# ML estimates for known or invented materials

| compound | space group | system | method | remark | result |
|---|---|---|---|---|---|
| K<sub>3</sub>Sb<sub>4</sub>(N<sub>2</sub>H<sub>4</sub>)<sub>2</sub>(OH)<sub>2</sub>S<sub>8</sub> | P-1 | (0 1 -1) face, from the bulk band edges | ML-r2SCAN+rVV10 | - | ionization potential 4.8 eV |
| PbTi0.25Ge0.75O3/NaNbO3 on LaAl0.5Ga0.5O3(001) | - | - | an ML model of a dielectric-dependent hybrid + spin-orbit coupling | this method failed a lab check | ΔE<sub>v</sub> (PbTi<sub>0.25</sub>Ge<sub>0.75</sub>O<sub>3</sub> relative to NaNbO<sub>3</sub>) 1.2 eV |
| CaAgP | P6<sub>3</sub>/mmc | - | ML-DD-RSH-CAM with spin-orbit coupling | - | predicted bandgap energy 0.8 eV |
| Cmcm CaSO4(100) on Ama2 Sr2SnS4(010) | - | - | ML-r2SCAN+rVV10 with HSE06 band edges | - | ΔE<sub>v</sub> (CaSO<sub>4</sub> relative to Sr<sub>2</sub>SnS<sub>4</sub>) -3.0 eV |